Machine-learning estimates for materials that may not exist.

With ML-r2SCAN+rVV10 with HSE06 band edges, we obtain for Pb (001) deposited on MgF2 (101) an electron barrier of 2.70 eV.

With ML-r²SCAN, we obtain for a single ruthenium impurity atom in omega-Hf a heat of solution from its element of 0.36 eV.

With ML-r²SCAN, we obtain for the SnAu2S2 (011) surface [P2_1/c] a surface energy of 0.24 J/m2.

Calculations on the In5Ca (10-10) surface [P-3m1] with ML-r²SCAN yield a work function of 3.76 eV.

With ML-r2SCAN with HSE06's shift, we obtain for amorphous Si64B22P14 oxide (remark: a learned potential made the glass; this method failed a lab check) a predicted Tauc gap of 8.00 eV.

With ML-r2SCAN+rVV10 with HSE06 band edges, we obtain for Y3BiO3 (100) (C2/m) contacted by tetragonal YSi2 (001) (remark: this method failed a lab check) an electron barrier of 0.86 eV.

Calculations on the Sn2Co4V3Zr5C6 (110) surface [P4/mmm] with ML-r²SCAN yield a work function of 3.97 eV.

With ML-r²SCAN, we obtain for the Rh(Zr) alloy at 500 K a free energy of segregation to grain boundaries of -0.58 eV.

With ML-r2SCAN+rVV10 with HSE06 band edges, we obtain for Bi2MoO6 (100) deposited on Bi2Se3 (0001) a valence offset (film less substrate) of -1.74 eV.

With ML-r2SCAN+rVV10 with HSE06 band edges, we obtain for a Ti-on-Cu antisite defect in TiCdCu2Te4 [I-42m] (remark: further charges may be stable) a transition level above valence band (+1/0) of 0.89 eV.

Calculations on Cu (111) deposited on MgCO3 (10−14) with ML-r2SCAN+rVV10 (remark: this method failed a lab check) yield a work of separation of 0.49 J/m².

Calculations on the AlAsO3 (102) surface [Pnma] with ML-r²SCAN yield an ionization energy of 5.92 eV.

Calculations on the AlLiF4 (100) surface [P2_1/c] with ML-r²SCAN yield a surface energy of 0.56 J/m2.

Calculations on the HfAgRbSe3 (100) surface [Cmcm] (from the bulk band edges) with ML-r²SCAN yield an ionization energy of 4.02 eV.

With ML-r²SCAN, we obtain for AlSb (110) with an YGa overlayer an interface energy of -0.08 J/m².

With ML-r²SCAN, we obtain for Tc5Nb6Hf4C3N2 [P6_3/mmc] a phonon-limited resistivity at 300 K of 75 μΩ cm.